tetragonal MnTl2RbBr5 in No. 140 | ML-r2SCAN+rVV10 | spin-orbit-corrected cohesive energy E_coh 2.82 eV per atom